formula	space group	case	method	result
(30-31) intermetallic Ru2Sn5 surface	P6_3/mmc	-	an ML model of the study of adsorption in HSE06+D4 (starting from r2SCAN+rVV10's structures)	E_ads of CO (HSE06+D4) -1.91 eV
(110) Al4In3Ga6Ag9Ru surface	P4/mmm	-	ML-r2SCAN	energy of fluorine adsorption with the regularized-restored SCAN (r²SCAN) functional -1.33 eV
(210) Sn surface	Im-3m	-	ML-RPBE	RPBE adsorption energy of N 1.37 eV
(011) intermetallic Ca2Ni3 surface	Pm	-	ML-RPBE	RPBE adsorption energy of H -0.64 eV
Ca8FeSb3Ir8	P2/m	(001) surface	an ML model of the study of adsorption in HSE06 (starting from r2SCAN's structures)	energy of hydrogen adsorption with the Heyd–Scuseria–Ernzerhof (HSE06) functional -0.97 eV
(112) intermetallic Ni2CuMn surface	I4/mmm	-	ML-RPBE	RPBE adsorption energy of C 2.25 eV
(001) AsV3 surface	P4/nmm	-	ML-RPBE	RPBE adsorption energy of N 0.75 eV
SrPdIn	Pnma	(101) surface	an ML model of the study of adsorption in HSE06 (starting from r2SCAN's structures)	CO adsorption energy (HSE06) -1.09 eV
(20-1) intermetallic V2Cd7Ag6Pd14 surface	P2_1/m	-	ML-r2SCAN	E_ads of CO (r2SCAN) -1.31 eV
(111) intermetallic Rh3Cu surface	Pm-3m	-	ML-r2SCAN	energy of hydrogen adsorption with the regularized-restored SCAN (r²SCAN) functional -0.66 eV
(011) Cs2ZnGeS4 surface	P2_1/c	-	ML-r2SCAN	E_ads of H2O (r2SCAN) -0.61 eV
(20-1) Ge2NiGa3 surface	Cm	-	ML-RPBE	RPBE adsorption energy of C 3.47 eV